According to ML-DFT (r2SCAN), ordered Be5Zn2.5Hg0.5Te0.5Se7.5 [P4/n] (temperature: 300) has a direction-averaged phonon thermal conductivity of the isotopically pure crystal at 300 K from the Boltzmann transport equation with r2SCAN of 5.9 W m⁻¹ K⁻¹.

At the ML-DFT (r2SCAN) level, Sn2GeAs2P2 [P3] (at 300 K) shows a lattice thermal conductivity κ_pure of isotopically pure material of 12.0 W m⁻¹ K⁻¹.

According to ML-DFT (r2SCAN), AlCu2GeSe3S [P2_12_12] (at 300 K) has a lattice thermal conductivity κ_pure of isotopically pure material of 3.4 W m⁻¹ K⁻¹.

At the ML-DFT (r2SCAN) level, Sc3NS3 [Pnma] (at 300 K) shows a lattice thermal conductivity κ_pure of isotopically pure material of 4.0 W m⁻¹ K⁻¹.

At the ML-DFT (r2SCAN) level, LiCa2GaO4 [P2_1/m] (temperature: 300) shows a direction-averaged phonon thermal conductivity of the isotopically pure crystal at 300 K from the Boltzmann transport equation with r2SCAN of 5.7 W m⁻¹ K⁻¹.

At the ML-DFT (r2SCAN) level, K4Na2Ti3Cl18 [Imm2] (at 300 K) shows a lattice thermal conductivity κ_pure of isotopically pure material of 0.39 W m⁻¹ K⁻¹.

According to ML-DFT (r2SCAN), Ba2SmMgN3 [P-1] (at 300 K) has a lattice thermal conductivity κ_pure of isotopically pure material of 1.93 W m⁻¹ K⁻¹.

According to ML-r²SCAN+rVV10, Y21Ho3Bi8Se48 [Immm] has a direction-averaged phonon thermal conductivity of the isotopically pure crystal at 300 K from the Boltzmann transport equation with r2SCAN of 1.47 W m⁻¹ K⁻¹.

At the ML-r²SCAN+rVV10 level, Cs2GeBi2S6 [P3_112] (at 300 K) shows a lattice thermal conductivity κ_pure of isotopically pure material of 0.67 W m⁻¹ K⁻¹.

At the ML-r²SCAN+U level, V2PtO6 [P1] (at 300 K) shows a lattice thermal conductivity κ_pure of isotopically pure material of 8.8 W m⁻¹ K⁻¹.

According to ML-r²SCAN+U, Be2Fe2GeSiO8 [R3] (at 300 K) has a lattice thermal conductivity κ_pure of isotopically pure material of 11.6 W m⁻¹ K⁻¹.

According to ML-DFT (r2SCAN), SnTeW2O8 [P-1] (at 300 K) has a lattice thermal conductivity κ_pure of isotopically pure material of 2.06 W m⁻¹ K⁻¹.

According to ML-r²SCAN+rVV10, Fr2NaAlSb2 [P-4] (temperature: 300) has a direction-averaged phonon thermal conductivity of the isotopically pure crystal at 300 K from the Boltzmann transport equation with r2SCAN of 0.81 W m⁻¹ K⁻¹.

According to ML-r²SCAN+rVV10, HgS [R3m] (at 300 K) has a lattice thermal conductivity κ_pure of isotopically pure material of 0.65 W m⁻¹ K⁻¹.

According to ML-DFT (r2SCAN), C15H12F2O2 [P-1] has a direction-averaged phonon thermal conductivity of the isotopically pure crystal at 300 K from the Boltzmann transport equation with r2SCAN of 1.40 W m⁻¹ K⁻¹.

According to ML-r²SCAN+rVV10, NaScMgSnS4 [Pc] (temperature: 300) has a direction-averaged phonon thermal conductivity of the isotopically pure crystal at 300 K from the Boltzmann transport equation with r2SCAN of 1.46 W m⁻¹ K⁻¹.

According to ML-DFT (r2SCAN), BeZnSn2As4 [I-4] has a direction-averaged phonon thermal conductivity of the isotopically pure crystal at 300 K from the Boltzmann transport equation with r2SCAN of 19.5 W m⁻¹ K⁻¹.

At the ML-r²SCAN+rVV10 level, AsGa3Se4 [P6_3mc] shows a direction-averaged phonon thermal conductivity of the isotopically pure crystal at 300 K from the Boltzmann transport equation with r2SCAN of 10.2 W m⁻¹ K⁻¹.

According to ML-DFT (r2SCAN), BaSrLuPO6 [Pc] has a direction-averaged phonon thermal conductivity of the isotopically pure crystal at 300 K from the Boltzmann transport equation with r2SCAN of 2.22 W m⁻¹ K⁻¹.

According to ML-DFT (r2SCAN), Mg11PbSe12 [P-3m1] (temperature: 300) has a direction-averaged phonon thermal conductivity of the isotopically pure crystal at 300 K from the Boltzmann transport equation with r2SCAN of 2.76 W m⁻¹ K⁻¹.

According to ML-r²SCAN+U, TlFeP2O7 [P2_1/c] (at 300 K) has a lattice thermal conductivity κ_pure of isotopically pure material of 1.29 W m⁻¹ K⁻¹.

According to ML-DFT (r2SCAN), Na4OCl2 [I4/mmm] (at 300 K) has a lattice thermal conductivity κ_pure of isotopically pure material of 1.58 W m⁻¹ K⁻¹.

According to ML-DFT (r2SCAN), CsTlCeF6 [P312] (at 300 K) has a lattice thermal conductivity κ_pure of isotopically pure material of 0.55 W m⁻¹ K⁻¹.

At the ML-DFT (r2SCAN) level, HgNi5O6 [R-3m] (temperature: 300) shows a direction-averaged phonon thermal conductivity of the isotopically pure crystal at 300 K from the Boltzmann transport equation with r2SCAN of 8.7 W m⁻¹ K⁻¹.